Values estimated by a neural network for real and hypothetical materials (not first-principles results).

ML-r²SCAN run on Ca24TeSe7O48 in Cmcm finished: highest zone-centre LO frequency = 808 1/cm
ML-r²SCAN run on Sr2ScF7 in P21/c finished: highest zone-centre LO frequency = 538 1/cm
ML-r²SCAN run on BaLa2O4 in Pnma finished: highest zone-centre LO frequency = 545 1/cm
ML-r²SCAN+U run on Cu8Ga7VO16 in C2/m finished: highest zone-centre LO frequency = 740 1/cm
ML-r²SCAN+rVV10 run on InGe2AuF12 in P-1 finished: highest zone-centre LO frequency = 722 1/cm
ML-r²SCAN+rVV10 run on BeAlPSe in P3m1 finished: highest zone-centre LO frequency = 600 1/cm
ML-r²SCAN+rVV10 run on CsRb10ZrNb6S36 in I41md finished: highest zone-centre LO frequency = 521 1/cm
ML-r²SCAN+U run on CsFe3(SO3)2F6 in P-1 finished: highest zone-centre LO frequency = 1208 1/cm
ML-r²SCAN run on ZnInGaSeS3 in P-4 finished: highest zone-centre LO frequency = 362 1/cm
ML-r²SCAN run on BAlO2 in R-3m finished: highest zone-centre LO frequency = 1255 1/cm
ML-r²SCAN+U run on CGe2F6 in P21/c finished: highest zone-centre LO frequency = 1345 1/cm
ML-r²SCAN run on AlB11C3N10 in Aem2 finished: highest zone-centre LO frequency = 1696 1/cm
ML-r²SCAN run on Sr3Sc2O5Te in P4/mmm finished: highest zone-centre LO frequency = 777 1/cm
ML-r²SCAN run on Ba3SrY2Cu4TeO8 in P4/mmm finished: highest zone-centre LO frequency = 674 1/cm
ML-r²SCAN+U+rVV10 run on MoCl4 in P-1 finished: highest zone-centre LO frequency = 399 1/cm
ML-r²SCAN run on BiAlO3 in Pna21 finished: highest zone-centre LO frequency = 799 1/cm
ML-r²SCAN run on Rb14Ge7PtSeO26 in P21/c finished: highest zone-centre LO frequency = 866 1/cm
ML-r²SCAN run on Sr2Cu(VO4)2 in C2/m finished: highest zone-centre LO frequency = 957 1/cm
ML-r²SCAN run on SmAsO4 in I41/a finished: highest zone-centre LO frequency = 878 1/cm
ML-r²SCAN+U run on CsCrBiAuF9 in P-1 finished: highest zone-centre LO frequency = 628 1/cm
ML-r²SCAN run on CsLi2Ho(ClO4)2 in P-3m1 finished: highest zone-centre LO frequency = 1061 1/cm
ML-r²SCAN run on PaTa2B3O12 in P4mm finished: highest zone-centre LO frequency = 1242 1/cm
ML-r²SCAN+rVV10 run on ZrNpSiPtS7 in C2/c finished: highest zone-centre LO frequency = 544 1/cm
ML-r²SCAN+rVV10 run on Rb2CsBr3 in P-31c finished: highest zone-centre LO frequency = 137 1/cm